Output of a DFT surrogate (not simulated directly).

YPt3In2 in P6/mmm by ML-r2SCAN meta-GGA → real relative permittivity (n² − k²) at 633 nm -3.7